Wherever a method is named below, the value is a machine-learned estimate of what it would give, not a calculation or measurement. Some random noise has been added.

The predicted relaxed work of separation (impurity left on the energetically preferred surface) for the Mo(110)/Sc2O3(110) (bixbyite structure) stack with O at an areal density of 7.3 nm^-2 between the layers (remark: not checked against measurements), using ML-r2SCAN, is 0.9 J/m2.
If ML-HSE06 is used for SrTiO3 with N at an interstitial site sitting right next to C substituting for Sr, the resulting neutral complex binding energy is 5.3 eV.
This section concerns Ni3Ge (Cu3Au type) on Si(110) with Cl at an interstitial site at the interface (remark: an idealized interface), whose segregation energy in ML-r2SCAN is -2.0 eV.
With exchange and correlation described by ML-HSE06, the pairing energy (isolated neutral defects minus neutral pair, positive if bound) for diamond containing the Ti interstitial and Ca on a host lattice site as nearest neighbours is about 7.76 eV.
With the ML-r2SCAN functional, the film-substrate work of separation (including relaxation, with the impurity remaining on the surface where it is more stable) for Ta(110) on MgO(110) (rock salt structure) with 9.2e14 atoms/cm² of N where the two meet (remark: not checked against measurements) works out to 1.4 J/m2.
For Sc substituting for Si next to interstitial W in silicon, the ML-HSE06 association energy (energy released on pairing, with all species neutral) is 2.28 eV.
What does ML-r2SCAN give for the segregation energy of a single Ru interstitial at the interface that Si(001) forms with RhSi (remark: an idealized interface)? about -3.3 eV.
For the first-neighbour pair formed by substitutional Fe on the Y site and one Sc atom in place of a host Y atom in bixbyite Y2O3, the pair dissociation energy (energy needed to split the neutral pair into isolated neutral defects) at the ML-HSE06 level of theory is 0.7 eV.
In the case of Cr at an interstitial site at the interface that Ge(001) forms with YB2 (remark: an idealized interface), the interface segregation energy from ML-r2SCAN is -2.09 eV.
The table lists the ML-HSE06 pairwise binding energy for a pair of adjacent defects in germanium comprising the Re_Ge substitutional defect and the vanadium interstitial (remark: all defects neutral) as 2.3 eV.
Method: ML-r2SCAN; property: minimum segregation energy (interface minus semiconductor interior, at the most favourable site); structure: a substitutional Be atom in the interfacial region of amorphous Y2Zr2O7/Si3Ge(001) (remark: an idealized interface; a learned potential made the glass); value: -1.13 eV.
